Approximate values: calculated results with some random noise added.

Entry for a substitutional boron impurity at the a-Ti$_{0.33}$(Si,Ge)0.67-on-Si$_{0.5}$Ge$_{0.5}$ contact (sample 2, atomic plane 1, Si site 1, first shell of 2 Ge and 2 Si): approximate r2SCAN (Ansatz, on VASP's structure, k points: 4) n-SBH change = 0.3 eV.
For reference, the approximate DFT-HSE06 energy change on moving the impurity from bulk silicon to the interface for a substitutional Sn impurity (Ge or Si site) at the Si$_{0.5}$Ge$_{0.5}$-on-Si(110) interface (areal density 1.19 × 10¹⁴ cm⁻²) (remark: the alloy is an ordered stand-in) is about 0.1 eV.
At the approximate HSE06 (VASP, unrelaxed) level, the segregation energy relative to the bulk for the P_Si defect with 4 Ti and 3 Si in its coordination shell at site 6 in plane 1 of the Si/a-Ti$_{0.50}$Si$_{0.50}$ junction (wide sample 4) is about -0.90 eV.
Q: What is the approximate DFT-HSE06 metastable E(−2/−1) - E$_{VBM}$ for a complex of fluorine substituting for oxygen and phosphorus substituting for silicon in zircon-type hafnium silicate? A: about 6.2 eV.
For a BaB$_2$Se$_6$(001) [Cmce]/InSb(110) [F$\bar{4}$3m] junction, approximate r2SCAN+rVV10 with HSE06 band edges gives the VBM of BaB$_2$Se$_6$ relative to InSb as about -0.8 eV.
At the approximate DFT-HSE06 level, the binding energy (> 0 is attractive) for neutral pair from neutral constituents for a zinc divacancy in IGZO (InGaZnO$_4$) (P2/m, #10, chemically ordered alloy) (remark: v_Zn–v_Zn(0) can rearrange into a lower defect; v_Zn–v_Zn can rearrange into a lower defect; the host may rearrange around v_Zn(0)) is 2.4 eV.
Turning to the Au(Mn) alloy at 750 K, the approximate DFT-r2SCAN GB segregation energy at the energetically preferred site amounts to about -0.09 eV.
For a NiFe$_2$O$_4$(100) [Imma] [spinel (110)]/TiNiSn(110) [F$\bar{4}$3m] junction, the VBM of NiFe$_2$O$_4$ relative to TiNiSn at the approximate r2SCAN+rVV10 with HSE06 band edges level of theory is -1.00 eV.
The entry for substitutional Zn on Ge or Si sites at the Ge/Si(001) interface (areal density 1.69 × 10¹⁴ cm⁻²) records the approximate DFT-r2SCAN substitutional dopant energy in the sixth silicon atomic layer from the interface, referenced to the primary interface site as about 0.79 eV.
For a-Y$_{0.33}$Si$_{0.67}$/Si (contact sample 4, dopant: B_Si, plane 1, site 1, NN: 4 Si), the segregation energy relative to the bulk at the approximate r2SCAN (VASP, relaxed, k points: 4) level of theory is -0.25 eV.
The approximate r2SCAN+rVV10 with HSE06 band edges result for the n-type Schottky barrier height of the Mn$_2$Au(001) [I4/mmm]/OsSb$_2$(101) [Pnnm] interface (remark: this method failed a lab check: a barrier's change between two metals on one substrate) is 0.89 eV.
Property: VBM of CdSe$_{0.0625}$Te$_{0.9375}$ relative to Hg$_{0.125}$Cd$_{0.875}$S$_{0.125}$Te$_{0.875}$; system: CdSe0.0625Te0.9375/Hg0.125Cd0.875S0.125Te0.875 on CdTe(001); approximate HSE06 + SOC value: about -0.16 eV.
For a complex of carbon substituting for sulfur and selenium substituting for sulfur in molybdenite (molybdenum disulfide) (P6$_3$/mmc, #194), approximate DFT-HSE06 gives the binding energy (> 0 is attractive) for neutral pair from neutral constituents as -0.10 eV.
For Al- or Ga-site Fe at the Al$_{0.5}$Ga$_{0.5}$As-on-GaAs(001) interface (areal density 1.56 × 10¹⁴ cm⁻²), the energy on the Ga site in the first atomic layer of Al$_{0.5}$Ga$_{0.5}$As relative to the main interface site expected from approximate DFT-r2SCAN is about 0.03 eV.
The approximate LDA (Quantum ESPRESSO, on a learned potential's structure) number for the segregation energy per point defect of the 2-fold supercell of a Σ3(112) molybdenum boundary whose tight-site atom is replaced by S is about -1.0 eV.
The binding energy (> 0 is attractive) for (F$_{\mathrm{O}}$-F$_{\mathrm{O}}$)$^{×}$ from F$_{\mathrm{O}}$′ + F$_{\mathrm{O}}^{•}$ for a complex of fluorine substituting for oxygen and fluorine substituting for oxygen in quartz (silica) (P3$_2$21, #154), according to approximate DFT-HSE06, is about 2.95 eV.
